Machine-learning estimates, not calculations

{"formula": "I4/mmm Pa(110) with a R-3m Ti8C5(0001) overlayer", "xc": "estimated r2SCAN+rVV10", "ideal work of separation [J/m^2]": 4.3}
{"formula": "I4/m Ti4O5(100) on I41/amd ZrSiO4(100)", "xc": "estimated r2SCAN+rVV10", "remark": "this method failed a lab check: work of separation", "ideal work of separation [J/m^2]": 1.5}